Estimates from a network trained on simulations for materials that may not exist (not calculations):

With ML-HSE06, we obtain for Rb2BaP2O6 in C2/m an electronic contribution to the dielectric constant of 2.59. With ML-r2SCAN+rVV10 with HSE06 band edges, we obtain for the Bi(01-12)–1L ZrNCl interface (remark: this method failed a lab check) an n-type Schottky barrier height of 0.19 eV. With ML-r2SCAN+rVV10 with HSE06 band edges, we obtain for P4/nmm BaHfN2(001) on I-42d AgAlS2(101) a VBM of BaHfN2 relative to AgAlS2 of 2.11 eV. With ML-r2SCAN, we obtain for the CoTi/amorphous HfO2 interface (remark: a learned potential made the glass; this method failed a lab check) an effective metal work function of 3.68 eV. With ML-r2SCAN with hybrid band edges, we obtain for amorphous Ga0.6Be0.4O1.3/4H-SiC (remark: a learned potential made the glass; this method failed a lab check) a conduction band discontinuity (Ga0.6Be0.4O1.3 relative to 4H-SiC) of -0.29 eV. With ML-r2SCAN, we obtain for Ca2HgAl in Fm-3m a bulk modulus B of 39.8 GPa. With ML-r2SCAN, we obtain for Hf4Ge3O14 in R32 a high-frequency dielectric constant ε_∞ (r2SCAN) of 3.98. With ML-r2SCAN+rVV10 with HSE06 band edges, we obtain for Ga-site Zn (Zn(Ga)) in Ag2Ga2Te3S in C2 (remark: further charges may be stable) an ε(0/−) − E_v of 0.01 eV.